# A fitted model's guesses for real and hypothetical materials (not calculations)

Hf-ended SrHfO3(101)/Sb(0001) interface / ML-r²SCAN+rVV10 (remark: this method failed a lab check) / work of separation: 0.4 J/m²
BaO-ended BaTiO3(001)/CuZn(110) interface / ML-r²SCAN+rVV10 (remark: this method failed a lab check) / work of separation: 0.7 J/m²
WB(110)/TiAl(101) interface / ML-r²SCAN+rVV10 (remark: this method failed a lab check) / work of separation: 4.0 J/m²
MoO2(010)/TiAl(101) interface / ML-r²SCAN+rVV10 (remark: this method failed a lab check) / work of separation: 3.3 J/m²
Li2O(111)/TiAl(101) interface / ML-r²SCAN+rVV10 (remark: this method failed a lab check) / work of separation: 0.5 J/m²
NiAl(110) on LiTaO3(10−10) (lithium niobate structure) / ML-r²SCAN+rVV10 (remark: this method failed a lab check) / work of separation: 1.0 J/m²
MgF2(100)/K(110) interface / ML-r²SCAN+rVV10 (remark: this method failed a lab check) / work of separation: 0.2 J/m²
Ti-ended Ti5Si3(0001)/Bi(0001) interface / ML-r²SCAN+rVV10 (remark: this method failed a lab check) / work of separation: 1.7 J/m²
corundum-structured In2O3(0001)/K(110) interface / ML-r²SCAN+rVV10 (remark: this method failed a lab check) / work of separation: 1.4 J/m²
Mg-ended MgB2(0001)/W(110) interface / ML-r²SCAN+rVV10 (remark: this method failed a lab check) / work of separation: 3.4 J/m²
B-ended ReB2(0001)/Re(0001) interface / ML-r²SCAN+rVV10 (remark: this method failed a lab check) / work of separation: 4.3 J/m²
Ag(001) on MgSiN2(010) (β-NaFeO2 structure) / ML-r²SCAN+rVV10 (remark: this method failed a lab check) / work of separation: 1.0 J/m²
PbO(001)/Cu(001) interface / ML-r²SCAN+rVV10 (remark: this method failed a lab check) / work of separation: 0.7 J/m²
LiNbO3(11−20)/Pt(111) interface / ML-r²SCAN+rVV10 (remark: this method failed a lab check) / work of separation: 1.1 J/m²
TiC(110)/Sr(001) interface / ML-r²SCAN+rVV10 (remark: this method failed a lab check) / work of separation: 2.2 J/m²
B-ended TiB2(0001)/Pb(111) interface / ML-r²SCAN+rVV10 (remark: this method failed a lab check) / work of separation: 2.1 J/m²
TaN-ended Ta2N(11−21)/Ta(110) interface / ML-r²SCAN+rVV10 (remark: this method failed a lab check) / work of separation: 4.5 J/m²
N-ended Ta2N(0001)/Sr(001) interface / ML-r²SCAN+rVV10 (remark: this method failed a lab check) / work of separation: 1.9 J/m²
Pt3Sn(111) on LaScO3(001) (orthorhombic perovskite structure) / ML-r²SCAN+rVV10 (remark: this method failed a lab check) / work of separation: 1.3 J/m²
Pb(111) on Na2O(111) (antifluorite structure) / ML-r²SCAN+rVV10 (remark: this method failed a lab check) / work of separation: 0.4 J/m²
Ta-ended Ta2AlC(0001)/Pb(001) interface / ML-r²SCAN+rVV10 (remark: this method failed a lab check) / work of separation: 2.6 J/m²
Ca(111) on KBr(110) (rock salt structure) / ML-r²SCAN+rVV10 (remark: this method failed a lab check) / work of separation: 0.3 J/m²
TaC(001)/Os(0001) interface / ML-r²SCAN+rVV10 (remark: this method failed a lab check) / work of separation: 3.8 J/m²
zinc blende-structured SiC(110)/RuAl(110) interface / ML-r²SCAN+rVV10 (remark: this method failed a lab check) / work of separation: 3.6 J/m²